Estimates, from a fitted model

At 300 K, NdB₂ has an ML-estimated electrical resistivity of 200 μΩ-cm. At 300 K, Ta₀.₈₆Re₀.₁₄ has an ML-estimated electrical resistivity of 40.0 μΩ-cm.